Q: What does ML-DFT (r2SCAN) give for MgMo16GaC8As6 [P-6]?
A: The predicted bandgap is 0.00 eV.

Task: estimate the ML-DFT (r2SCAN) result for V$_{36}$Sn$_9$Sb$_2$Pt [Pmmm].
Answer: predicted bandgap 0.00 eV